These calculated values have been blurred a little, so none is exact

## c-boron arsenide, complex formed by a carbon-on-arsenic substitution and a boron monovacancy
approximate hybrid DFT (HSE06) results
binding energy (positive if they attract) (between neutral defects): 0.64 eV

## β-Si3N4 [P63/m], Mg on Si's site next to Mg on Si's site
approximate hybrid DFT (HSE06) results
binding energy (positive if they attract) (Mg_Si(-2) + Mg_Si(-1) → Mg_Si–Mg_Si(-3)): -0.82 eV

## α-Al2O3 [R-3c], interstitial O next to interstitial O
approximate hybrid DFT (HSE06) results
binding energy (positive if they attract) (O_i(0) + O_i(+1) → O_i–O_i(+1)): 0.71 eV

## hafnium oxide [Pca2$_{1}$, #29], complex formed by a lanthanum-on-hafnium substitution and a nitrogen-on-oxygen substitution
approximate hybrid DFT (HSE06) results
transition level below conduction band (0/-2): 3.9 eV

## gallium antimonide-I, complex formed by antisite gallium on the antimony sublattice and an antimony monovacancy
approximate hybrid DFT (HSE06) results
remark: Ga_Sb–v_Sb(0) may not be converged; Ga_Sb–v_Sb can rearrange into a lower defect
transition level above valence band (0/-1): 0.02 eV

## diamond cubic silicon, antimony-vacancy complex
approximate hybrid DFT (HSE06) results
binding energy (positive if they attract) (Sb_Si(+1) + v_Si(0) → Sb_Si–v_Si(+1)): 1.15 eV

## wurtzite aluminum nitride, complex formed by a silicon-on-aluminum substitution and a zirconium-on-aluminum substitution
approximate hybrid DFT (HSE06) results
remark: the host may rearrange around Si_Al–Zr_Al(-1)
transition level above valence band (0/-1): 5.24 eV

## zincblende zinc telluride, diffusion of zinc-site aluminum via zinc vacancies, -1 charge state
approximate DFT (r2SCAN) results
migration barrier (in all three dimensions): 1.52 eV

## zincblende gallium arsenide, complex formed by a magnesium-on-gallium substitution and an oxygen-on-arsenic substitution
approximate hybrid DFT (HSE06) results
binding energy (positive if they attract) (between neutral defects): 2.48 eV

## fluorite-type calcium fluoride, $\mathrm{B_{i}}$ diffusion, +3 charge state
approximate DFT (r2SCAN) results
remark: 1 of the search's elastic bands or relaxations gave no result, which could hide a lower path
migration barrier (in all three dimensions): 0.52 eV

## low quartz (silica), complex formed by a sulfur-on-oxygen substitution and a zirconium-on-silicon substitution
approximate hybrid DFT (HSE06) results
remark: S_O–Zr_Si(+3) may not be converged; the host may rearrange around S_O–Zr_Si(+2)
transition level above valence band (+3/+2): 0.18 eV

## cubic gallium phosphide, complex formed by a nitrogen-on-phosphorus substitution and a phosphorus monovacancy
approximate hybrid DFT (HSE06) results
remark: N_P–v_P can rearrange into a lower defect
transition level above valence band (+1/-1): 1.56 eV

## c-indium oxide, complex formed by a silicon-on-indium substitution and an indium monovacancy
approximate hybrid DFT (HSE06) results
remark: the host may rearrange around Si_In–v_In(+2); the host may rearrange around v_In(+1)
binding energy (positive if they attract) (Si_In(+1) + v_In(+1) → Si_In–v_In(+2)): 0.94 eV

## zirconium silicate [I4$_{1}$/amd, #141], complex formed by a phosphorus-on-silicon substitution and a zirconium monovacancy
approximate hybrid DFT (HSE06) results
remark: the host may rearrange around P_Si–v_Zr(+1); P_Si–v_Zr can rearrange into a lower defect
transition level below conduction band (+1/-1): 4.81 eV

## carbon [Fd$\bar{3}$m, #227], complex formed by substitutional beryllium and substitutional beryllium
approximate hybrid DFT (HSE06) results
transition level above valence band (+1/0): 0.09 eV

## h-BN [P63/mmc], C on B's site next to a vacancy of B
approximate hybrid DFT (HSE06) results
transition level above valence band (-1/-2): 3.7 eV

## Sc2O3 [Ia-3], Fe migration by the interstitial mechanism, bixbyite, charge +3, unpaired electrons: 5
approximate hybrid DFT (HSE06) results
migration barrier (in all three dimensions): 2.24 eV

## 4H-silicon carbide, complex formed by a sulfur-on-carbon substitution and a carbon self-interstitial
approximate hybrid DFT (HSE06) results
remark: S_C–C_i(+3) is lower with its parts further apart; the host may rearrange around S_C–C_i(+3)
binding energy (positive if they attract) (S_C(+2) + C_i(+1) → S_C–C_i(+3)): -1.64 eV

## B1 magnesium oxide, complex formed by a fluorine-on-oxygen substitution and a fluorine-on-oxygen substitution
approximate hybrid DFT (HSE06) results
binding energy (positive if they attract) (Fermi level at the valence band's top): -0.53 eV

## beta-Ga2O3 [C2/m], Cl on O's site next to Li on Ga's site
approximate hybrid DFT (HSE06) results
binding energy (positive if they attract) (between neutral defects): 4.22 eV

## HZO [Pc, #7], complex formed by a nitrogen-on-oxygen substitution and an yttrium-on-zirconium substitution, chemically ordered alloy
approximate hybrid DFT (HSE06) results
binding energy (positive if they attract) (Fermi level at mid-gap): -0.12 eV

## wurtzite beryllium oxide, diffusion of beryllium-site indium via beryllium vacancies, -1 charge state
approximate DFT (r2SCAN) results
migration barrier (within the (0 0 1) plane): 2.37 eV

## C-type yttrium oxide, complex formed by a fluorine-on-oxygen substitution and an oxygen monovacancy
approximate hybrid DFT (HSE06) results
binding energy (positive if they attract) (F_O(+1) + v_O(0) → F_O–v_O(+1)): 0.05 eV

## monoclinic ZrO2 [P21/c], Ti on Zr's site next to interstitial O
approximate hybrid DFT (HSE06) results
remark: the host may rearrange around Ti_Zr–O_i(-3)
transition level above valence band (-2/-3): 4.38 eV